Os26Ti5Se8 (0001) in P6mm by ML-r2SCAN => meta-GGA (r2SCAN) adsorption energy for *H -0.3 eV
cubic zirconia(111)/indium(I) iodide (001) interface, lattice match 3 by ML-r2SCAN+rVV10 with HSE06 band edges => Ev(ZrO2) - Ev(InI) -3.0 eV
film of a-InYO3 on monolayer tungsten diselenide by ML-r2SCAN with hybrid band edges (remark: a learned potential made the glass; this method failed a lab check) => CBO (barrier for electrons) 0.4 eV
HgZnGe2P4 in P1, Hg_i diffusion, ion charge: 2, path: the easiest by ML-HSE06 on a learned potential's paths => migration energy barrier 0.5 eV